ML-DFT (r2SCAN) predicts that the (010) face of HfZrO4 (space group Pca21, No. 29) has a surface energy σ of 1.54 J m⁻².
ML-DFT (r2SCAN) predicts that amorphous SiO2/HfO2 with a mixed-oxide dipole layer (75% Pa, 25% V) (remark: a learned potential made the glass; this method failed a lab check; the HfO2 is largely crystalline) has a shift in threshold voltage of -0.258 V.
ML-r²SCAN+rVV10 with HSE06 band edges gives single-layer germanium monosulfide in contact with cadmium(10-10) (remark: this method failed a lab check) an n-SBH of 0.84 eV.
ML-DFT (r2SCAN) predicts that ZrPt3 on 6H-SiC(000-1) has a γ_int of 1.21 J m⁻².